Properties predicted by machine learning for real and hypothetical materials (not first-principles results):

Calculations on Zr<sub>2</sub>Ni<sub>3</sub>Al in Fd-3m, No. 227 with ML-r²SCAN yield a phonon-limited resistivity at 300 K of 83 μΩ cm.

With ML-r²SCAN, we obtain for Ni5MnTe2 in I4/mmm a phonon-limited resistivity at 300 K of 42.3 μΩ cm.

With ML-r²SCAN, we obtain for Sc<sub>29</sub>Ti<sub>2</sub>B<sub>7</sub>N<sub>2</sub>O<sub>21</sub> in P-43m, No. 215 a phonon-limited resistivity at 300 K of 62 μΩ cm.

With ML-GGA-PBEsol, we obtain for Y4N3 in I-43m a phonon-limited resistivity at 300 K of 65 μΩ cm.